Approximate values from a learned model for real and hypothetical materials:

Calculations on the K0.5Ag0.5NbO3/SrSn0.5Ti0.5O3 interface grown on LaScO3(001) with an ML model of a dielectric-dependent hybrid+SOC (remark: this method failed a lab check) yield a CBM of SrSn0.5Ti0.5O3 relative to K0.5Ag0.5NbO3 of 1.67 eV. With ML-r²SCAN+rVV10 with HSE06 band edges, we obtain for Rh(111) on TeO2(101) (paratellurite structure) a ΦBn of 1.91 eV. With ML-DFT (r2SCAN), we obtain for CaAsO3 (Pnma) a predicted bandgap of 0.38 eV. With ML-r²SCAN+rVV10, we obtain for glassy Ca34.5Ti5.4Zr4.9O55.2 (remark: a learned potential made the glass) a formation energy of -3.23 eV/atom.